Machine-learning estimates, not calculations

Q: What does estimated r2SCAN+rVV10 give for Fm-3m PrH2(111) on Fm-3m PaN(111)?
A: The work of separation is 2.08 J/m².

Task: estimate the estimated r2SCAN+rVV10 result for Au(001) on a wurtzite-type AlN(101̄0) substrate (remark: this method failed its lab check).
Answer: work of separation 1.87 J/m²

Task: estimate the estimated r2SCAN+rVV10 result for Rh(110) [Fm3̄m] covered by Ni₃P(110) [I4̄].
Answer: work of separation 3.53 J/m²

Q: What does estimated r2SCAN+rVV10 give for Gd₂BiO₂(001) [I4/mmm] covered by NiSi₂(111) [Fm3̄m]?
A: The work of separation is 2.39 J/m².

Q: What does estimated r2SCAN+rVV10 give for InGaO₃(0001) [P6₃/mmc] covered by Ti₃InN(111) [Pm3̄m] (remark: this method failed a lab check: work of separation)?
A: The work of separation is 3.52 J/m².

Q: What does estimated r2SCAN+rVV10 give for Fm-3m SrF2(110) on I4/mmm Sr2TiO4(110)?
A: The work of separation is 0.75 J/m².

Task: estimate the estimated r2SCAN+rVV10 result for CaP(101̄0) [P6̄2m] covered by TiW(110) [Fd3̄m] [bcc (110)] (remark: this method failed a lab check: work of separation).
Answer: work of separation 2.73 J/m²

Task: estimate the estimated r2SCAN+rVV10 result for Al(100) [Fm3̄m] covered by HfIr₃(111) [Pm3̄m].
Answer: work of separation 4.65 J/m²

Task: estimate the estimated r2SCAN+rVV10 result for YB₄(110) [P4/mbm] covered by Ti₂GaC(0001) [P6₃/mmc].
Answer: work of separation 4.54 J/m²

Q: What does estimated r2SCAN+rVV10 give for TiN(001) on a molybdenum disilicide-type MoSi₂(110) substrate (remark: this method has passed no lab check, and failed one on pairs that react)?
A: The work of separation is 1.95 J/m².

Q: What does estimated r2SCAN+rVV10 give for P4/mbm Ta3B2(100) on Pa-3 ZnSe2(100) (remark: this method failed a lab check: work of separation)?
A: The work of separation is 3.19 J/m².

Q: What does estimated r2SCAN+rVV10 give for I4/mmm TiAl3(112) on Im-3m Ta(110)?
A: The work of separation is 4.02 J/m².

Q: What does estimated r2SCAN+rVV10 give for LaYO₃(100) [Pnma] covered by ZnSnAs₂(110) [I4̄2d]?
A: The work of separation is 1.28 J/m².

Task: estimate the estimated r2SCAN+rVV10 result for Fddd SrN6(001) on Fm-3m PbS(100).
Answer: work of separation 0.29 J/m²

Q: What does estimated r2SCAN+rVV10 give for TaSb₂(101̄) [C2/m] covered by CuMnAs(001) [P4/nmm]?
A: The work of separation is 1.98 J/m².

Q: What does estimated r2SCAN+rVV10 give for TlErS₂(0001) [R3̄m] covered by Ir₂P(100) [Fm3̄m] (remark: this method failed a lab check: work of separation)?
A: The work of separation is 1.06 J/m².

Task: estimate the estimated r2SCAN+rVV10 result for Pm-3m NbIr3(110) on Cmc21 BaZnF4(110) (remark: this method failed a lab check: work of separation).
Answer: work of separation 1.84 J/m²

Task: estimate the estimated r2SCAN+rVV10 result for LiZnN(110) [F4̄3m] covered by Co₂AlSi₂(011̄1) [P3̄m1] (remark: this method failed a lab check: work of separation).
Answer: work of separation 1.98 J/m²

Q: What does estimated r2SCAN+rVV10 give for Ca(111) [Fm3̄m] covered by RuB₂(110) [Pmmn]?
A: The work of separation is 2.7 J/m².

Task: estimate the estimated r2SCAN+rVV10 result for SrH₂(100) [Pnma] covered by Ba₂ZnSb₂(110) [Ibam].
Answer: work of separation 0.43 J/m²

Task: estimate the estimated r2SCAN+rVV10 result for Pnma NiSi(011) on Pmmn TaNi3(001).
Answer: work of separation 3.83 J/m²

Q: What does estimated r2SCAN+rVV10 give for Pnma Ni3B(011) on Pnma Ir2Si(001)?
A: The work of separation is 4.82 J/m².

Task: estimate the estimated r2SCAN+rVV10 result for Fm-3m Ag(111) on I4/mcm TlSe(211) (remark: this method failed a lab check: work of separation).
Answer: work of separation 1.15 J/m²

Task: estimate the estimated r2SCAN+rVV10 result for Pt₆Si₅(001) [P2₁/m] covered by Nb₃Ge(111) [Pm3̄n].
Answer: work of separation 4.42 J/m²